compound  space group  functional  formation enthalpy [eV atom⁻¹]
FrK₃Na₂Zn₆Ge₁₂Pt₁₂  #187  ML-r²SCAN+rVV10  -0.44
Gd₃EuO₄Cl₄  #193  ML-r²SCAN+U  -3.32
CuMgBeAlS₄  #7  ML-r²SCAN  -1.18
AgAu₅Bi  #123  ML-r²SCAN  0.04
AlGaHg2As4P2  P-1  ML-r²SCANh  -0.18
ZnLaCuGaO₅  #8  ML-r²SCAN+U  -2.18
Y₃ZnSe  #12  ML-r²SCAN+rVV10  -0.95
Ho3C3Sb  Cm  ML-r²SCAN  -0.65